## β-Lu$_{0.25}$In$_{0.25}$Sc$_{1.5}$O$_{3}$/β-Ga$_{1.5}$Al$_{0.5}$O$_{3}$, pseudomorphic on β-AlIn$_{0.25}$Ga$_{0.75}$O$_{3}$(001)
an ML model of a dielectric-dependent hybrid with spin–orbit coupling results
remark: this method failed a lab check
valence band step from β-Al$_{0.5}$Ga$_{1.5}$O$_{3}$ to β-Lu$_{0.25}$In$_{0.25}$Sc$_{1.5}$O$_{3}$: 0.2 eV

## a-Co$_{58}$Si$_{24}$B$_{12}$Y$_{6}$
ML-r2SCAN results
remark: a learned potential made the glass
density (d): 7.0 g/cm3

## BaCrO$_{2}$ (P4/nmm)
ML-r2SCAN results
estimated electronic band gap: 0.6 eV

## amorphous Al40Ca28Y20Co12 oxynitride with 49% N
ML-r2SCAN results
remark: a learned potential made the glass
static k value: 14

## Ba$_{2}$Sr$_{2}$ZnTiSb$_{2}$O$_{12}$ (R$\bar{3}$)
ML-r2SCAN+rVV10 results
compression modulus: 154 GPa

## PbHfO3/BaZrO3 on KTaO3(001)
an ML model of a dielectric-dependent hybrid with spin–orbit coupling results
remark: this method failed a lab check
conduction band step from PbHfO$_{3}$ to BaZrO$_{3}$: 1.2 eV

## Zr$_{3}$HgN(221) surface (Pm$\bar{3}$m)
ML-r2SCAN results
work function φ: 3.5 eV

## Ir$_{2}$Si$_{3}$S$_{3}$ (R$\bar{3}$), vacancy on the S sublattice (V$_{S}$)
ML-r2SCAN with HSE06 band edges results
remark: further charges may be stable
(-/0) charge transition level above the VBM: 1.3 eV